{"compound": "amorphous indium titanium oxide (Ti/(In+Ti) = 0.23)", "method": "ML-r2SCAN+rVV10", "remark": "a learned potential made the glass", "energy of formation [eV atom⁻¹]": -2.2}
{"compound": "a-Si-Sr-O-N (cation ratio Si:Sr = 68:32, N/(N+O) = 0.66)", "method": "ML-r2SCAN+rVV10", "remark": "a learned potential made the glass", "energy of formation [eV atom⁻¹]": -1.9}
{"compound": "a-Ti–N (61 at.% Ti and 39 at.% N)", "method": "ML-DFT (r2SCAN)", "remark": "a learned potential made the glass", "energy of formation [eV atom⁻¹]": -1.3}
{"compound": "amorphous Ga55N45", "method": "ML-DFT (r2SCAN)", "remark": "a learned potential made the glass", "energy of formation [eV atom⁻¹]": -0.6}
{"compound": "a-Ge–Te–S (91 at.% Ge, 7 at.% Te and 2 at.% S)", "method": "ML-r2SCAN+rVV10", "remark": "a learned potential made the glass", "energy of formation [eV atom⁻¹]": 0.2}
{"compound": "a-C:H (14 at.% H, 2.277 g/cm3)", "method": "ML-r2SCAN+rVV10", "remark": "a learned potential made the glass", "energy of formation [eV atom⁻¹]": 0.5}
{"compound": "a-HfNbOx (Hf:Nb = 67:33)", "method": "ML-r2SCAN+rVV10", "remark": "a learned potential made the glass", "energy of formation [eV atom⁻¹]": -3.4}
{"compound": "Zr–Co–P metallic glass (74 at.% Zr, 20 at.% Co and 6 at.% P)", "method": "ML-DFT (r2SCAN)", "remark": "a learned potential made the glass", "energy of formation [eV atom⁻¹]": -0.2}
{"compound": "a-SiLiOx (Si:Li = 65:35)", "method": "ML-r2SCAN+rVV10", "remark": "a learned potential made the glass", "energy of formation [eV atom⁻¹]": -2.9}
{"compound": "amorphous Sn53Zn24Cu16Ga7 oxide", "method": "ML-r2SCAN+rVV10", "remark": "a learned potential made the glass", "energy of formation [eV atom⁻¹]": -1.7}
{"compound": "a-TeSiTiNbOx (Te:Si:Ti:Nb = 49:42:5:4)", "method": "ML-r2SCAN+rVV10", "remark": "a learned potential made the glass", "energy of formation [eV atom⁻¹]": -2.0}
{"compound": "a-FeP (atomic ratio Fe:P = 60:40)", "method": "ML-DFT (r2SCAN)", "remark": "a learned potential made the glass", "energy of formation [eV atom⁻¹]": -0.2}
{"compound": "a-Si-Al-O-N (cation ratio Si:Al = 79:21, N/(N+O) = 0.4)", "method": "ML-r2SCAN+rVV10", "remark": "a learned potential made the glass", "energy of formation [eV atom⁻¹]": -2.2}
{"compound": "a-SiBCN (atomic ratio Si:B:C:N = 17:69:12:2, 2.247 g/cm3)", "method": "ML-r2SCAN+rVV10", "remark": "a learned potential made the glass", "energy of formation [eV atom⁻¹]": 0.3}
{"compound": "amorphous As66Hf25In5W4 oxide", "method": "ML-r2SCAN+rVV10", "remark": "a learned potential made the glass", "energy of formation [eV atom⁻¹]": -2.1}
{"compound": "a-NbTiSiGeOx (Nb:Ti:Si:Ge = 61:18:14:7)", "method": "ML-r2SCAN+rVV10", "remark": "a learned potential made the glass", "energy of formation [eV atom⁻¹]": -2.9}